Properties predicted by machine learning for possibly hypothetical materials.

Crystal; Space group; System; Theory; Remark; Result
Pm-3n V3Sb(110) on R-3m CdCN2(01-12); -; -; ML-r2SCAN+rVV10 with HSE06 band edges; this method failed a lab check; Schottky barrier Φn 1.51 eV
Heusler CrFe2Si; -; -; ML-DFT-PBEsol; -; intrinsic resistivity at 300 K 70 micro-ohm cm
KTl7U2O10; I23; -; ML-DFT-r2SCAN; -; estimated Eg 1.91 eV
Sr3Mg3Ga24Ni29; Pm; -; ML-DFT-r2SCAN; -; shear modulus G 53 GPa
Ni2Ir3As4; Cmce; -; ML-DFT-r2SCAN; -; estimated Eg 0.00 eV
Na7O2(PO4); P21; O on P's site, in the growth that favours it most; ML-r2SCAN with HSE06 band edges; further charges may be stable; defect formation enthalpy with the Fermi energy at midgap 5.14 eV
SrAu2Al3; C2/m; (041) surface; an ML model of the study of adsorption in HSE06 (starting from r2SCAN+rVV10's structures); -; E_ads of CO (HSE06) -0.70 eV
monolayer MoSSe (Se side down) on VTe2; -; -; ML-r2SCAN+rVV10 with HSE06 band edges; this method failed a lab check; Schottky barrier Φn 1.19 eV
CsRbBa3PdHfTa2O13; Cmcm; -; ML-r2SCAN+rVV10; -; ΔEf -2.89 eV atom⁻¹
AgGe26Te27; Fm-3m; -; ML-HSEsol; -; ΔEf -0.03 eV atom⁻¹
K4TiBiS16; I4/mmm; -; ML-r2SCAN+rVV10; -; compression modulus 19.4 GPa
crystalline TaWC2 in contact with hafnium oxide; -; -; ML-DFT-r2SCAN; "a learned potential made the glass; this method failed a lab check"; effective gate work function φm,eff 4.04 eV
Li2FeIn(Nb2O7)2; P1; -; ML-r2SCAN+U; -; hole mass 6.8 m0
Nb5V15B12; Pm; -; ML-DFT-r2SCAN; -; plasma frequency 3.27 eV
Mn2Co5Sn (110); Pbam; -; ML-DFT-r2SCAN; -; specific surface energy 1.84 J m⁻²
Ba3Pd2Bi3; Cmcm; -; ML-r2SCAN+rVV10; -; estimated Eg 0.00 eV
CrSn3Se6; R3; -; ML-r2SCAN+rVV10; -; estimated Eg 0.00 eV
film of cubic potassium chloride (110) on tetragonal potassium tetrachloropalladate(II) (001); -; -; ML-r2SCAN+rVV10; this method failed a lab check; work per unit area to separate the interface into two free surfaces 0.31 J m⁻²
Ca2Ag2H14C15O15; P-1; -; ML-DFT-r2SCAN; -; shear modulus G 12.8 GPa
Y6C3S2; C2/m; -; ML-DFT-r2SCAN; -; ΔEf -1.24 eV atom⁻¹
Li3InBi2 (11-20); P-3m1; -; ML-RPBE; -; RPBE ΔE_ads(*H) 0.22 eV
La2Mg24Cu3Pt6; C2/m; -; ML-DFT-r2SCAN; -; compression modulus 64 GPa
KCd2BiSe; Pnma; interstitial P; an ML model of the study of a defect (r2SCAN, against HSE06's band edges); further charges may be stable; formation energy of the defect with the Fermi level at mid-gap, under growth conditions that favour it 1.80 eV
ScNbFe; Amm2; -; ML-DFT-r2SCAN; -; compression modulus 105 GPa